Estimates, from a fitted model

For each compound: ML-estimated direct gap [electron volts]; ML-estimated energy gap [electron-volts]; ML-estimated formation enthalpy [eV per atom]; ML-estimated modulus of compression [GPa]; ML-estimated average volume per atom [Å³ per atom]
indium selenide bromide (space group Pnma) 2.75, 2.47, -0.82, 19.6, 30.1
PLaSe4 2.21, 2.18, -1.09, 37.0, 27.7
IrSnSb (space group F-43m) 0.75, 0.49, -0.43, 135, 21.7
Ag2EuAlO4 (space group I-4) 2.09, 2.61, -2.19, 117, 13.82
InZr2H6SeCl3 2.84, 2.43, -0.89, 20.9, 17.32
indium sulfide bromide 3.47, 3.02, -0.90, 21.0, 27.1
PdCu3Fe3Rb2Se8 0.74, 0.61, -0.59, 28.7, 24.1
Li2Sb4O11 3.72, 3.92, -1.76, 145, 10.96